Approximate values: calculated results with some random noise added.

With the approximate r2SCAN with HSE06 band edges functional, the hole barrier for Ni2In3 on 6H-SiC(000-1) (remark: this method failed its lab check) works out to 1.56 eV.
At the approximate r2SCAN+rVV10 with HSE06 band edges level, the hole barrier for Pnma ZrPtGe(001) on Fd-3m Ge(111) (remark: this method failed a lab check: a barrier's change between two metals on one substrate) is about 0.6 eV.
The approximate r2SCAN with hybrid band edges data give the hole barrier for a-Sc2O3 on a Ga2AsP substrate (remark: a learned potential made the glass; this method failed its lab check) as about 1.97 eV.
In the approximate r2SCAN with HSE06 band edges description of a crystalline MoTa electrode on a-HfO2, with 2 interfacial O atoms per nm² (remark: a learned potential made the glass; doubtful), the hole barrier is 3.88 eV.
Modelling ScNi5 on AlN(0001) (remark: this method failed its lab check) with approximate r2SCAN with HSE06 band edges, one finds that the hole barrier is 2.21 eV.
Note that the approximate r2SCAN+rVV10 with HSE06 band edges hole barrier for ZrNi3 (10-11) (P6_3/mmc) deposited on Sr2TiO4 (110) (I4/mmm) (remark: this method failed a lab check: a barrier's change between two metals on one substrate) is 3.79 eV.
Going by approximate r2SCAN+rVV10 with HSE06 band edges, the hole barrier for Be (0001) (P6_3/mmc) deposited on LaYO3 (110) (Pnma) (remark: this method failed a lab check: a barrier's change between two metals on one substrate) should be about 3.83 eV.
